Machine-learning estimates, not calculations

With ML-r²SCAN+rVV10, we obtain for a Li₃Sb(111) [Fm3̄m]/BaAgP(112̄0) [P6₃/mmc] stack a work of separation of 0.93 J/m².